bismuth sulfochloride [Pnma, no. 62] was studied in ML-r2SCAN+rVV10, where its bulk over shear modulus equals 2.01.

Zn$_3$RuHf$_4$ [P4/mmm, no. 123] was studied in ML-r²SCAN, where its cohesive energy with spin-orbit coupling equals 4.73 eV/atom.

Within ML-r²SCAN, BAsO4 [Cmmm] is found to have an elastic constant (C33) of 544 GPa.

Within ML-r²SCAN, CoNi$_5$Te$_8$ [F$\bar{4}$3m, no. 216] is found to have a Poisson ratio of 0.308.